Surrogate-model predictions

[ML-estimated r2SCAN+rVV10] cubic PaIr3 (110) grown on orthorhombic PtO2 (100) (remark: this method failed a lab check: work of separation): work of separation = 4.5 J m⁻²
[ML-estimated r2SCAN+rVV10] hexagonal Ta2AlC (0001) grown on orthorhombic PdSe2 (001) (remark: this method failed a lab check: work of separation): work of separation = 3.1 J m⁻²
[ML-estimated r2SCAN+rVV10] Au (111)/Si-terminated A15-structured Mo3Si (110) (remark: this method has passed no lab check, and failed one on pairs that react): work of separation = 2.6 J m⁻²
[ML-estimated r2SCAN+rVV10] monoclinic Ta2Se3 (10-1) grown on cubic Co2FeAl (110): work of separation = 1.5 J m⁻²
[ML-estimated r2SCAN+rVV10] Cmcm FeAl6(001) on P4/nmm HfSiS(001): work of separation = 0.7 J m⁻²
[ML-estimated r2SCAN+rVV10] orthorhombic ScSi (001) grown on tetragonal Ca3BN3 (110) (remark: this method failed a lab check: work of separation): work of separation = 1.4 J m⁻²
[ML-estimated r2SCAN+rVV10] cubic YPt2 (110) grown on orthorhombic K2S3 (010) (remark: this method failed a lab check: work of separation): work of separation = 1.7 J m⁻²
[ML-estimated r2SCAN+rVV10] Fm-3m NdSb(100) on P4/mbm Hf3Si2(100): work of separation = 1.9 J m⁻²
[ML-estimated r2SCAN+rVV10] cubic BaSnO3 (100) grown on cubic BeTe (110): work of separation = 0.4 J m⁻²
[ML-estimated r2SCAN+rVV10] W (110) [Im-3m] grown on cubic NbC (100): work of separation = 4 J m⁻²
[ML-estimated r2SCAN+rVV10] hexagonal C (0001) grown on orthorhombic BaAg2 (112): work of separation = 0.5 J m⁻²
[ML-estimated r2SCAN+rVV10] cubic YPd3 (100) grown on cubic LiAlSi (110) (remark: this method failed a lab check: work of separation): work of separation = 3.3 J m⁻²
[ML-estimated r2SCAN+rVV10] orthorhombic NiGe (101) grown on tetragonal Mo3B2 (100): work of separation = 3.9 J m⁻²
[ML-estimated r2SCAN+rVV10] tetragonal MgF2 (110) grown on tetragonal ZnSnSb2 (100): work of separation = 0.2 J m⁻²
[ML-estimated r2SCAN+rVV10] Pm-3n Mo3Ga(110) on P3121 GeO2(10-11) (remark: this method failed a lab check: work of separation): work of separation = 3.1 J m⁻²
[ML-estimated r2SCAN+rVV10] cubic HfRu (110) grown on tetragonal BiOCl (001) (remark: this method failed a lab check: work of separation): work of separation = 0.8 J m⁻²